Values estimated by a neural network for real and hypothetical materials.

FeNi4Zn3 (I4/mmm) / ML-r²SCAN / permittivity at 633 nm (ε1): -7.9
NbPdP2 (Pnma) / ML-r²SCAN / permittivity at 633 nm (ε1): 5.3